# ML estimates for possibly hypothetical materials

When monoclinic LaCu4BiS4O8 (C2/m, #12) is calculated with ML-r2SCAN+rVV10, the electron band mass is 1.16 m₀. We ran ML-r2SCAN+U on monoclinic NiFe3O5F (C2, #5) and found that its electron band mass is 7.0 m₀. When Cu2ZnO4 (Pbcm) is calculated with ML-DFT (r2SCAN), the electron band mass is 1.23 m₀. When rhombohedral PrSbTe3 (R3m, #160) is calculated with ML-r2SCAN+rVV10, the electron band mass is 0.43 m₀. We ran ML-DFT (r2SCAN) on Ba2YScO6 (Pn-3) and found that its electron band mass is 1.46 m₀. We ran ML-r2SCAN+U+rVV10 on Cr4FeP3H6NO16 (R3) and found that its electron band mass is 20.4 m₀. We ran ML-DFT (r2SCAN) on trigonal LiPdIrF6 (P-31c, #163) and found that its electron band mass is 20.6 m₀. When orthorhombic RbEr2Cu3S5 (Cmcm, #63) is calculated with ML-DFT (r2SCAN), the electron band mass is 0.70 m₀.